SrCeSi2AgSe6 [P-1], at 300 kelvin; ML-r²SCAN+rVV10; median mean free path of heat carriers 12 nm
BaNi4As6 [C2/c], at 300 kelvin; ML-DFT (r2SCAN); median mean free path of heat carriers 45 nm
Ba2TeO [R3m], at 300 kelvin; ML-r²SCAN+rVV10; median mean free path of heat carriers 15 nm
aluminium chloride [R-3c], at 300 kelvin; ML-DFT (r2SCAN); median mean free path of heat carriers 19 nm
Ca3Mg3W2O12 [P2_13], at 300 kelvin; ML-DFT (r2SCAN); median mean free path of heat carriers 39 nm
Ba4NaNd7O15 [P4/mmm], at 300 kelvin; ML-DFT (r2SCAN); median mean free path of heat carriers 5 nm
Ca4SrTe5 [R-3m], at 300 kelvin; ML-r²SCAN+rVV10; median mean free path of heat carriers 31 nm
SnSb2O6 [C2/c], at 300 kelvin; ML-DFT (r2SCAN); median mean free path of heat carriers 23 nm